About these data: all values are estimated by a machine-learned model of the named method and are neither calculated nor measured. Some random noise has been added.

Within ML-HSE06, the pair dissociation energy (energy needed to split the neutral pair into isolated neutral defects) for the nearest-neighbour configuration of Ca substituting for Si and Co at an interstitial site in SiGe (F-43m) comes to 1.82 eV.
The entry for B at an interstitial site added to the vacancy-centred TeV cluster in Si (Fd-3m) records the ML-HSE06 trapping energy (energy released when the neutral cluster binds one more neutral interstitial) as about 6.2 eV.
Property: pair binding energy (neutral charge states, negative if unbound); system: substitutional La immediately neighbouring the C_i defect in Ge (Fd-3m); ML-HSE06 value: 2.21 eV.
Evaluating the interstitial trapping energy for S at an interstitial site attached to a vacancy decorated with one Be on adjacent substitutional sites in Si (remark: all defects neutral) with ML-HSE06 gives 6.1 eV.
ML-HSE06 full dissociation energy (cost of separating the cluster into a vacancy and individual dopants, all neutral) for a complex of one vacancy and one Zn and two In on adjoining lattice sites in Ge (Fd-3m): about 2.9 eV.
The table lists the ML-HSE06 interstitial detachment energy (cost of moving the added interstitial far from the cluster, all species neutral) for one C atom in an interstitial position attached to a monovacancy with three S substituted in its first shell in silicon as 1.25 eV.
Evaluating the capture energy (drop in energy on adding one neutral interstitial to the neutral cluster) for B at an interstitial site added to the SV complex in silicon with ML-HSE06 gives 5.7 eV.
Here the pair dissociation energy (energy needed to split the neutral pair into isolated neutral defects) for an interstitial F atom and the Mg-on-Si substitution side by side in SiGe, ordered as zinc blende (the real alloy is random) is given by ML-HSE06 as 1.36 eV.
Here the total association energy (energy released when the vacancy and all dopants come together, all species neutral) for a vacant site bordered by one In and two Ga in substitutional positions in Ge (Fd-3m) is given by ML-HSE06 as about 2.4 eV.
For the defect-pair binding energy for the Fe_i defect paired with Cu on the Si sublattice at nearest-neighbour distance in Si (Fd-3m) (remark: all defects neutral), the ML-HSE06 value is 1.9 eV.
Result for one Ru atom in an interstitial position attached to the Si4V complex in Ge (Fd-3m) (remark: all defects neutral), ML-HSE06 level, interstitial trapping energy: 4.8 eV.
System: SiGe with the Br-on-Ge substitution sitting right next to the O_Si substitutional defect (remark: all defects neutral); functional: ML-HSE06; binding energy: 2.9 eV.
For the overall cluster binding energy (all species neutral, positive when more stable than the fully separated parts) for a vacancy whose nearest neighbours include three Ge and one Bi in Si, the ML-HSE06 value is 3.1 eV.
This section concerns an interstitial Pt atom attached to the vacancy-dopant cluster SV in germanium, whose neutral-interstitial binding energy in ML-HSE06 is about 3.2 eV.
